ML-DFT-HSE06 gives the cesium technetium fluoride Cs2TcF6 (P-3m1, #164) a high-frequency dielectric constant of 2.3.
ML-r2SCAN+rVV10 with HSE06 band edges gives Gd on Ca's site in Ba2CaAl2As4 (C2/m) (in the growth that favours it most) (remark: further charges may be stable) an E_form (EF at midgap) of -0.2 eV.
ML-r2SCAN+rVV10 with HSE06 band edges gives Pt3Sn (111) on Si-terminated La2SiO5 (010) a Schottky barrier height for electrons of 2.9 eV.
ML-DFT-r2SCAN predicts that Hf2Ga3 on Ge(110) has an energy per unit interface area of 0.8 J m-2.
ML-r2SCAN+rVV10 predicts that the (01-11) facet of bismuth samarium sulfide BiSm2S3 (P-3m1, #164) has a surface formation energy of 0.5 J m-2.
ML-DFT-r2SCAN gives the (110) facet of Ti3Zn2 intermetallic (P4/mbm, #127) a vacuum work function of 4.0 eV.
ML-DFT-r2SCAN predicts that the yttrium platinum selenide Y7Pt2Se2 (Imm2, #44) has an E_f of -1.3 eV atom⁻¹.
ML-DFT-r2SCAN gives Ru3SbGe4 (012) (Pm, #6) a surface formation energy of 1.4 J m-2.